Within ML-DFT-r2SCAN, orthorhombic Y2Mg3Ag9 (space group C222) is found to have a shear modulus of 26.6 GPa.
Co2Au2PtGe5 (space group Imm2) was studied in ML-DFT-r2SCAN, where its shear modulus equals 48.3 GPa.
Within ML-DFT-r2SCAN, Y3ScMg2 (space group P4/mmm) is found to have a shear modulus of 25.2 GPa.
orthorhombic Ho2Ga (space group Pnma) was studied in ML-DFT-r2SCAN, where its shear modulus equals 30.6 GPa.
Within ML-r2SCAN+rVV10, rhombohedral BiGeTe3 (space group R-3) is found to have a shear modulus of 13.8 GPa.
TaRuAs (space group F-43m) was studied in ML-r2SCAN+rVV10, where its shear modulus equals 76 GPa.
hexagonal Tb19Si12Te5 (space group P-62m) was studied in ML-DFT-r2SCAN, where its shear modulus equals 48.2 GPa.
Within ML-DFT-r2SCAN, tetragonal BaZn12 (space group I4/mmm) is found to have a shear modulus of 39.0 GPa.
trigonal NaAlSn3Se2S6 (space group P-3m1) was studied in ML-r2SCAN+rVV10, where its shear modulus equals 21.6 GPa.
triclinic Zr4VGa8Sb3As4 (space group P-1) was studied in ML-r2SCAN+rVV10, where its shear modulus equals 61 GPa.
Within ML-r2SCAN+rVV10, rhombohedral PPtTe3 (space group R-3m) is found to have a shear modulus of 20.5 GPa.
Within ML-r2SCAN+rVV10, tetragonal RbIn4As3S2 (space group P-4m2) is found to have a shear modulus of 19.3 GPa.
orthorhombic Al17Sb18H3 (space group Ama2) was studied in ML-DFT-r2SCAN, where its shear modulus equals 26.6 GPa.
monoclinic La8Ga2Ti2O19 (space group Pm) was studied in ML-DFT-r2SCAN, where its shear modulus equals 53 GPa.
triclinic CaZrW2O9 (space group P-1) was studied in ML-DFT-r2SCAN, where its shear modulus equals 42.2 GPa.
Within ML-DFT-r2SCAN, monoclinic CuZn(TeO4)2 (space group P2_1/c) is found to have a shear modulus of 66 GPa.